Formula, Space group, Theory, Poisson ratio
cubic Sc2CdO4, "Fd-3m, no. 227", ML-DFT (r2SCAN), 0.339
tetragonal PbHfSc, "P4/nmm, no. 129", ML-DFT (r2SCAN), 0.294
cubic Rh6Cu2Zn3Sr3, "Fd-3m, no. 227", ML-DFT (r2SCAN), 0.345
orthorhombic Ba6Si3O13Na2, "Amm2, no. 38", ML-DFT (r2SCAN), 0.282
orthorhombic VNaRb2S4, "Fddd, no. 70", ML-r2SCAN+rVV10, 0.311
tetragonal TiPd4La2Si3, "P-4m2, no. 115", ML-DFT (r2SCAN), 0.348
monoclinic CaMg2Sr2, "C2/c, no. 15", ML-DFT (r2SCAN), 0.304
Mg9Ti3InSn3, Amm2, ML-DFT (r2SCAN), 0.241
ZnH12PtC8O7, P1, ML-DFT (r2SCAN), 0.303
monoclinic Sn2PtLa2, "C2/m, no. 12", ML-DFT (r2SCAN), 0.303
MnTi4N5, P-1, ML-DFT (r2SCAN), 0.224
SrNbSi2Zn2, P-4m2, ML-DFT (r2SCAN), 0.274
NbRu2B2, I4/mmm, ML-DFT (r2SCAN), 0.288
tetragonal Ru4VY2Si3, "P-4m2, no. 115", ML-DFT (r2SCAN), 0.351
tetragonal In5PtCa, "P4/mmm, no. 123", ML-DFT (r2SCAN), 0.310
orthorhombic OIrRh2, "Cmcm, no. 63", ML-DFT (r2SCAN), 0.332
tetragonal ordered RhAl0.2In0.8, "P4/mmm, no. 123", ML-DFT (r2SCAN), 0.318
tetragonal Al2BiO5, "P4/mmm, no. 123", ML-r2SCAN+rVV10, 0.307
Cu6ZrMoSe8, P-42m, ML-DFT (r2SCAN), 0.235
monoclinic ZrPO3Br, "P21/c, no. 14", ML-r2SCAN+rVV10, 0.232
rhombohedral Ni4Sb3SeS4, "R3m, no. 160", ML-DFT (r2SCAN), 0.312
tetragonal MnNi3Ge2, "P4mm, no. 99", ML-DFT (r2SCAN), 0.373
C4H3BrN2, P-1, ML-DFT (r2SCAN), 0.299
hexagonal WVSe2O2, "P-6m2, no. 187", ML-r2SCAN+rVV10, 0.249
tetragonal Co4Pt3Rh, "P4/mmm, no. 123", ML-DFT (r2SCAN), 0.312
BaHfN2O8, P-3m1, ML-DFT (r2SCAN), 0.304
orthorhombic InScZnSe4, "Imma, no. 74", ML-r2SCAN+rVV10, 0.322
LiZnCu2P2, P-3m1, ML-DFT (r2SCAN), 0.325
rhombohedral GaIr2CoSc4, "R-3m, no. 166", ML-DFT (r2SCAN), 0.297
tetragonal Cu2LaS2, "I4/mmm, no. 139", ML-DFT (r2SCAN), 0.333
monoclinic Ga3CoCa, "C2/m, no. 12", ML-DFT (r2SCAN), 0.258
tetragonal Na2SrS2, "I41/amd, no. 141", ML-DFT (r2SCAN), 0.239